Estimates for ideal, clean interfaces

Task: estimate the ML-estimated r2SCAN+rVV10 result for Sr (111)/GaN (10−10) (remark: this method failed its lab check).
Answer: work of separation 1.72 J/m²

Task: estimate the ML-estimated r2SCAN+rVV10 result for the tetragonal CdGeAs2 (110)/cubic RuSi (110) interface.
Answer: work of separation 1.9 J/m²

Task: estimate the ML-estimated r2SCAN+rVV10 result for the tetragonal AgAuF4 (100)/cubic TlBr (100) interface.
Answer: work of separation 0.31 J/m²

Q: What does ML-estimated r2SCAN+rVV10 give for the tetragonal TiAl3 (001)/tetragonal WSi2 (001) interface?
A: The work of separation is 3.62 J/m².

Task: estimate the ML-estimated r2SCAN+rVV10 result for the cubic ZrW2 (111)/monoclinic MoO2 (010) interface.
Answer: work of separation 4.78 J/m²

Task: estimate the ML-estimated r2SCAN+rVV10 result for Pb(111) on LaOBr(001) (matlockite structure) (remark: this method failed a lab check: a work of adhesion's change between two substrates).
Answer: work of separation 0.29 J/m²

Task: estimate the ML-estimated r2SCAN+rVV10 result for the tetragonal Ba4Sb2O (001)/monoclinic Zn3Mo2O9 (001) interface.
Answer: work of separation 1.3 J/m²

Task: estimate the ML-estimated r2SCAN+rVV10 result for Ni (001)/SrMoO3 (110) (remark: this method has passed no lab check, and failed one on pairs that react).
Answer: work of separation 2.27 J/m²